Estimates for ideal, clean interfaces

{"compound": "Pnma Ni2Si(101) on Im-3m Na(110)", "method": "ML-predicted r²SCAN+rVV10", "interfacial work of separation [J/m²]": 1.66}
{"compound": "hcp Os (0001)/hexagonal LaBr3 (10-10) junction", "method": "ML-predicted r²SCAN+rVV10", "remark": "this method failed a lab check: work of separation", "interfacial work of separation [J/m²]": 0.46}
{"compound": "trigonal TiTe2 (0001)/rhombohedral MgPSe3 (0001) junction", "method": "ML-predicted r²SCAN+rVV10", "remark": "this method failed a lab check: work of separation", "interfacial work of separation [J/m²]": 0.28}
{"compound": "orthorhombic Mo2C (111)/X1-La2SiO5 (10-1) junction", "method": "ML-predicted r²SCAN+rVV10", "remark": "this method failed a lab check: work of separation", "interfacial work of separation [J/m²]": 1.36}
{"compound": "Pm-3m LaSn3(111) on Fm-3m Li2O(111)", "method": "ML-predicted r²SCAN+rVV10", "remark": "this method failed a lab check: work of separation", "interfacial work of separation [J/m²]": 0.48}
{"compound": "hexagonal BaNiO3 (10-10)/hexagonal AlN (0001)A junction", "method": "ML-predicted r²SCAN+rVV10", "interfacial work of separation [J/m²]": 1.43}
{"compound": "rhombohedral B13C2 (01-15)/CrB-type NiB (010) junction", "method": "ML-predicted r²SCAN+rVV10", "interfacial work of separation [J/m²]": 2.82}
{"compound": "tetragonal Ta2Se (001)/GaSe (0001) [P63/mmc] junction", "method": "ML-predicted r²SCAN+rVV10", "remark": "this method failed a lab check: work of separation", "interfacial work of separation [J/m²]": 0.34}
{"compound": "bcc Li (110)/orthorhombic Ba2PdF6 (100) junction", "method": "ML-predicted r²SCAN+rVV10", "remark": "this method failed a lab check: work of separation", "interfacial work of separation [J/m²]": 1.5}
{"compound": "cubic MgSe2 (110)/antifluorite Mg2Si (110) junction", "method": "ML-predicted r²SCAN+rVV10", "interfacial work of separation [J/m²]": 1.5}
{"compound": "tetragonal Bi2O2Se (101)/rhombohedral NaInS2 (10-11) junction", "method": "ML-predicted r²SCAN+rVV10", "interfacial work of separation [J/m²]": 0.64}
{"compound": "cubic Ca3BiN (110)/orthorhombic K2PtS2 (001) junction", "method": "ML-predicted r²SCAN+rVV10", "interfacial work of separation [J/m²]": 1.04}
{"compound": "cubic La2Hf2O7 (110)/cubic CdF2 (110) junction", "method": "ML-predicted r²SCAN+rVV10", "interfacial work of separation [J/m²]": 1.27}
{"compound": "P4/mmm CuAu(110) on P4/mbm Ta3B2(111)", "method": "ML-predicted r²SCAN+rVV10", "interfacial work of separation [J/m²]": 3.8}
{"compound": "trigonal Ni2In3 (01-11)/orthorhombic ScSi (010) junction", "method": "ML-predicted r²SCAN+rVV10", "interfacial work of separation [J/m²]": 1.8}
{"compound": "tetragonal Rb2HgO2 (001)/rhombohedral LiCoO2 (10-14) junction", "method": "ML-predicted r²SCAN+rVV10", "interfacial work of separation [J/m²]": 0.33}
{"compound": "tetragonal AlGaAs2 (001) [zincblende (100)]/kesterite Cu2ZnSnS4 (001) junction", "method": "ML-predicted r²SCAN+rVV10", "interfacial work of separation [J/m²]": 1.49}
{"compound": "Fm-3m SnF3(110) on F-43m SiC(110)", "method": "ML-predicted r²SCAN+rVV10", "interfacial work of separation [J/m²]": 2.84}
{"compound": "delafossite PtCoO2 (0001)/hexagonal Ti5Si3 (0001) junction", "method": "ML-predicted r²SCAN+rVV10", "interfacial work of separation [J/m²]": 6.57}
{"compound": "δ-NbN (100)/cubic HfRu (110) junction", "method": "ML-predicted r²SCAN+rVV10", "interfacial work of separation [J/m²]": 3.29}
{"compound": "bcc W (110)/hexagonal LiPd (0001) junction", "method": "ML-predicted r²SCAN+rVV10", "interfacial work of separation [J/m²]": 4.02}
{"compound": "TaN-terminated Ta2N (10−11) with an Al (001) overlayer", "method": "ML-predicted r²SCAN+rVV10", "remark": "this method has passed no lab check, and failed one on pairs that react", "interfacial work of separation [J/m²]": 2.45}
{"compound": "L12 NbIr3 (100)/cubic SnF3 (100) junction", "method": "ML-predicted r²SCAN+rVV10", "remark": "this method failed a lab check: work of separation", "interfacial work of separation [J/m²]": 2.04}
{"compound": "cubic Rb2SnCl6 (111)/hexagonal MoTe2 (0001) junction", "method": "ML-predicted r²SCAN+rVV10", "interfacial work of separation [J/m²]": 0.25}
{"compound": "L12 ScRh3 (111)/antifluorite Rh2P (110) junction", "method": "ML-predicted r²SCAN+rVV10", "interfacial work of separation [J/m²]": 3.66}
{"compound": "α-Ti3SiC2 (0001)/trigonal Ge2As2Te5 (0001) junction", "method": "ML-predicted r²SCAN+rVV10", "remark": "this method failed a lab check: work of separation", "interfacial work of separation [J/m²]": 2.59}
{"compound": "cubic CsCl (110)/cubic NaCl (100) junction", "method": "ML-predicted r²SCAN+rVV10", "interfacial work of separation [J/m²]": 0.29}
{"compound": "Fd-3m ZrW2(100) on I41/amd Mo2N(001)", "method": "ML-predicted r²SCAN+rVV10", "interfacial work of separation [J/m²]": 4}
{"compound": "MoSi2 (110) with a TiAl (101) overlayer", "method": "ML-predicted r²SCAN+rVV10", "remark": "this method has passed no lab check, and failed one on pairs that react", "interfacial work of separation [J/m²]": 3.54}
{"compound": "monoclinic TaAs2 (20-1)/NiAs-type RhTe (10-10) junction", "method": "ML-predicted r²SCAN+rVV10", "interfacial work of separation [J/m²]": 0.96}
{"compound": "tetragonal BaTe3 (001)/cubic YN (100) junction", "method": "ML-predicted r²SCAN+rVV10", "interfacial work of separation [J/m²]": 0.49}
{"compound": "Pm-3m Ni3Si(110) on I4/mmm Bi2O2Te(103)", "method": "ML-predicted r²SCAN+rVV10", "remark": "this method failed a lab check: work of separation", "interfacial work of separation [J/m²]": 2.11}